According to ML-r2SCAN+rVV10, amorphous Ga₀.₀₇Ge₀.₃Te₀.₄Se₀.₂₃ (remark: a learned potential made the glass) has a Young's modulus of 23 GPa.

At the ML-r2SCAN+rVV10 level, amorphous Hf₀.₂₁Te₀.₂₄Se₀.₃S₀.₂₅ (remark: a learned potential made the glass) shows a Young's modulus of 30 GPa.

At the ML-r2SCAN+rVV10 level, amorphous P–C (10 at.% P and 90 at.% C, mass density 2.821 g cm⁻³) (remark: a learned potential made the glass) shows a Young's modulus of 461 GPa.

According to ML-r2SCAN+rVV10, amorphous Al62Ti28Hf10 oxide (remark: a learned potential made the glass) has a Young's modulus of 151 GPa.

According to ML-r2SCAN+rVV10, amorphous Zr38Ga35Zn27 oxide (remark: a learned potential made the glass) has a Young's modulus of 114 GPa.

According to ML-r2SCAN+rVV10, amorphous As16P7Se77 (remark: a learned potential made the glass) has a Young's modulus of 13 GPa.

At the ML-r2SCAN+rVV10 level, amorphous P77Te17Sb6 oxide (remark: a learned potential made the glass) shows a Young's modulus of 55 GPa.

According to ML-DFT (r2SCAN), amorphous Zr₀.₅₂W₀.₄₈ (remark: a learned potential made the glass; the modulus is about 15% above a fully relaxed glass's) has a Young's modulus of 103 GPa.

According to ML-r2SCAN+rVV10, amorphous Ti68Bi32 oxide (remark: a learned potential made the glass) has a Young's modulus of 92 GPa.

At the ML-DFT (r2SCAN) level, amorphous Zr₀.₇₃Ti₀.₂₇ (remark: a learned potential made the glass; the modulus is about 15% above a fully relaxed glass's) shows a Young's modulus of 66 GPa.

At the ML-DFT (r2SCAN) level, amorphous Fe₀.₆₈Co₀.₀₆P₀.₂₆ (remark: a learned potential made the glass; the modulus is about 15% above a fully relaxed glass's) shows a Young's modulus of 153 GPa.

According to ML-r2SCAN+rVV10, amorphous Mg63Zr37 oxide (remark: a learned potential made the glass) has a Young's modulus of 132 GPa.

At the ML-r2SCAN+rVV10 level, amorphous C-Si-H (18 at.% Si and 15 at.% H, balance C, mass density 2.582 g cm⁻³) (remark: a learned potential made the glass) shows a Young's modulus of 253 GPa.

According to ML-r2SCAN+rVV10, amorphous N43C25As32 at 3.314 g/cm³ (remark: a learned potential made the glass) has a Young's modulus of 265 GPa.

According to ML-r2SCAN+rVV10, amorphous Al₀.₆₁B₀.₁₇Ba₀.₁₁Si₀.₁₁O₁.₅ (remark: a learned potential made the glass) has a Young's modulus of 87 GPa.

According to ML-DFT (r2SCAN), amorphous Fe₀.₉₂Ta₀.₀₈ (remark: a learned potential made the glass; the modulus is about 15% above a fully relaxed glass's) has a Young's modulus of 150 GPa.